ML-r²SCAN+rVV10 predicts that triclinic InSnHCl₆ [No. 2] has an effective mass of electrons of 1.0 m_e.
an ML model of a dielectric-dependent hybrid+SOC gives β-Al1.25In0.5Ga0.25O3/β-Al0.75In0.25GaO3 on β-AlIn0.25Ga0.75O3(001) (remark: this method failed a lab check) an electron barrier from β-Al₁.₂₅In₀.₅Ga₀.₂₅O₃ into β-Al₀.₇₅In₀.₂₅GaO₃ of 0.0 eV.
ML-r²SCAN+rVV10 with HSE06 band edges predicts that SrTiO₃(110)/ScNbO₄(110) has a hole barrier from SrTiO₃ into ScNbO₄ of 0.6 eV.
ML-r²SCAN+rVV10 predicts that orthorhombic RbAuUSe₃ [No. 63] has an effective mass of electrons of 4 m_e.
ML-r²SCAN+rVV10 with HSE06 band edges gives ZnO(112̄0) covered by Rh(001) an n-type barrier height of 0.4 eV.
ML-r²SCAN+rVV10 gives glassy Si₀.₇₂Ca₀.₁₅Y₀.₁₃O₁.₇₈₅ (remark: a learned potential made the glass) an elastic modulus of 71 GPa.
ML-r²SCAN+rVV10 predicts that the (11-2) surface of La10C2O3Ta5 [C2/m] has an electron work function of 2.8 eV.
ML-r²SCAN+rVV10 with HSE06 band edges gives Co(0001) on ZnF2(100) (rutile structure) an n-type barrier height of 1.9 eV.
ML-r2SCAN gives tetragonal ScOF [No. 92] a high-frequency dielectric constant ε_∞ (r2SCAN) of 3.4.
ML-r2SCAN predicts that the (101̄0) facet of hexagonal LaPtSn [No. 189] has a γ_surf of 1.1 J/m^2.
ML-HSE06+SOC predicts that the In₀.₁₂₅Al₀.₅Ga₀.₃₇₅As–Al₀.₆₂₅Ga₀.₃₇₅As₀.₇₅Sb₀.₂₅ heterointerface on GaAs(001) (remark: this method failed a lab check) has a hole barrier from In₀.₁₂₅Al₀.₅Ga₀.₃₇₅As into Al₀.₆₂₅Ga₀.₃₇₅As₀.₇₅Sb₀.₂₅ of -0.3 eV.
ML-r²SCAN with HSE06's shift gives amorphous Al48Hf27Zr25 oxide (remark: a learned potential made the glass; this method failed a lab check) an estimated Tauc gap of 5.5 eV.
ML-r²SCAN+rVV10 with HSE06 band edges predicts that Pt₂Si(100) on top of LiCl(100) (remark: this method failed a lab check) has an n-type barrier height of 4.5 eV.
ML-r²SCAN+rVV10 predicts that WSi₂(001) covered by W(110) (remark: this method failed a lab check) has a work of separation (WoS) of 4.9 J/m^2.
ML-r²SCAN+rVV10 gives the (100) surface of La3S [Pmm2] an electron work function of 2.8 eV.
ML-HSE06 gives orthorhombic ordered SrTe₀.₇₅S₀.₂₅ [No. 65] a clamped-ion dielectric permittivity ε(∞) of 5.1.